Learned estimates of DFT results for known or invented materials (not first-principles results)

Within ML-HSE06, Cs2TiO3 (space group Cmcm) is found to have an estimated bandgap energy of 5.2 eV.
Within ML-HSE06, a (110)-oriented surface of P2Se7 (space group Cc) (from the bulk band edges) is found to have an IP of 6.1 eV.
RaAu2SiS4 (space group I222) was studied in ML-r2SCAN+rVV10, where its average LTC at 300 K excluding isotope scattering, from r2SCAN Boltzmann transport calculations equals 1.5 W/mK.
The (111) surface of Ti2TaB6 (space group P2/m) was studied in ML-r2SCAN, where its surface formation energy equals 2.7 J/m2.